Approximate values from a learned model for materials that may not exist

Q: What does ML-HSE06+SOC give for the Al0.625In0.375P–In0.0625Ga0.9375As0.5P0.5 heterointerface grown on AlAs0.5P0.5(001) (remark: this method failed a lab check)?
A: The VBO (first layer relative to the second layer) is -0.59 eV.

Task: estimate the ML-HSE06+SOC result for the Al0.8125In0.1875P–GaP heterointerface grown on GaAs0.1875P0.8125(001) (remark: this method failed a lab check).
Answer: VBO (first layer relative to the second layer) -0.42 eV

Q: What does ML-HSE06+SOC give for the Ge0.625Si0.375–Al0.1875Ga0.8125As0.875P0.125 heterointerface grown on Si0.75Ge0.25(001) (remark: this method failed a lab check)?
A: The VBO (first layer relative to the second layer) is 0.35 eV.

Task: estimate the ML-HSE06+SOC result for the In0.3125Al0.0625Ga0.625P–In0.1875Al0.8125As0.1875P0.8125 heterointerface grown on GaP(110) (remark: this method failed a lab check).
Answer: VBO (first layer relative to the second layer) 0.33 eV

Task: estimate the ML-HSE06+SOC result for GaAs/In0.125Ga0.875P on In0.25Al0.75P(001) (remark: this method failed a lab check).
Answer: VBO (first layer relative to the second layer) 0.50 eV

Task: estimate the ML-HSE06+SOC result for ZnSe0.125Te0.875/In0.75Al0.25As0.5Sb0.5 on GaSb(001) (remark: this method failed a lab check).
Answer: VBO (first layer relative to the second layer) -0.43 eV

Q: What does ML-HSE06+SOC give for the AlP–GaP0.625As0.375 heterointerface grown on AlAs0.4375P0.5625(001) (remark: this method failed a lab check)?
A: The VBO (first layer relative to the second layer) is -0.77 eV.

Q: What does ML-HSE06+SOC give for Si0.40625Ge0.59375/Al0.1875Ga0.8125As on GaAs(110) (remark: this method failed a lab check)?
A: The VBO (first layer relative to the second layer) is 0.42 eV.

Task: estimate the ML-HSE06+SOC result for the Ga0.25Al0.75As–AlAs0.4375P0.375Sb0.1875 heterointerface grown on In0.1875Ga0.8125As(001) (remark: this method failed a lab check).
Answer: VBO (first layer relative to the second layer) -0.04 eV

Q: What does ML-HSE06+SOC give for the InP0.5625As0.4375–In0.625Al0.1875Ga0.1875As heterointerface grown on In0.625Al0.375As(001) (remark: this method failed a lab check)?
A: The VBO (first layer relative to the second layer) is -0.10 eV.

Q: What does ML-HSE06+SOC give for the Ga0.9375In0.0625N–Ga0.375Al0.625N heterointerface grown on In0.375Al0.625N(10−10) (remark: this method failed a lab check)?
A: The VBO (first layer relative to the second layer) is 0.36 eV.

Task: estimate the ML-HSE06+SOC result for the Ga0.625In0.375As–In0.125Al0.8125Ga0.0625As heterointerface grown on GaAs0.875Sb0.125(001) (remark: this method failed a lab check).
Answer: VBO (first layer relative to the second layer) 0.53 eV